Estimated by a model fitted to DFT

We ran ML-estimated r²SCAN+rVV10 on the Ga(001)/Cu3Al(100) interface and found that its work of separation is 2.23 J/m2.
We ran ML-estimated r²SCAN+rVV10 on the Cu3Au(111)/BeF2(10-10) interface (remark: this method failed a lab check: work of separation) and found that its work of separation is 0.55 J/m2.
We ran ML-estimated r²SCAN+rVV10 on the rhombohedral InSe(0001)/Li2Te(111) interface and found that its work of separation is 0.24 J/m2.
We ran ML-estimated r²SCAN+rVV10 on the CuGaSe2(101)/AlGaAs2(100) [zincblende (110)] interface and found that its work of separation is 0.74 J/m2.
When RuAl(110) on GeO2(101) (rutile structure) is calculated with ML-estimated r²SCAN+rVV10 (remark: this method failed a lab check: a work of adhesion's change between two substrates), the work of separation is 2.85 J/m2.
We ran ML-estimated r²SCAN+rVV10 on Sr(001) on NaTaO3(010) (orthorhombic perovskite structure) (remark: this method failed a lab check: a work of adhesion's change between two substrates) and found that its work of separation is 0.96 J/m2.
We ran ML-estimated r²SCAN+rVV10 on the W2B(211)/WSi2(101) interface and found that its work of separation is 4.41 J/m2.
We ran ML-estimated r²SCAN+rVV10 on Pt(111) on C-terminated Ti3AlC(001) (antiperovskite structure) (remark: this method has passed no lab check, and failed one on pairs that react) and found that its work of separation is 4.73 J/m2.
When the InAs(100)/MgO(100) interface is calculated with ML-estimated r²SCAN+rVV10, the work of separation is 0.62 J/m2.
When the Rb2O(111)/BaSnO3(100) interface is calculated with ML-estimated r²SCAN+rVV10, the work of separation is 1.24 J/m2.
When Fd-3m YPt2(110) on Fm-3m Pd(110) is calculated with ML-estimated r²SCAN+rVV10, the work of separation is 4.17 J/m2.
When the Os(10-10)/CoSi2(110) interface is calculated with ML-estimated r²SCAN+rVV10, the work of separation is 5.17 J/m2.
When the Ni3P(110)/LuPd(111) interface is calculated with ML-estimated r²SCAN+rVV10, the work of separation is 2.75 J/m2.
When the Bi2GeO5(100)/K2Se(110) interface is calculated with ML-estimated r²SCAN+rVV10, the work of separation is 0.94 J/m2.
We ran ML-estimated r²SCAN+rVV10 on the SiC(111)A [F-43m]/rhombohedral MoS2(0001) interface and found that its work of separation is 1 J/m2.
We ran ML-estimated r²SCAN+rVV10 on Fm-3m ThGe(100) on Fd-3m HfW2(100) and found that its work of separation is 3.21 J/m2.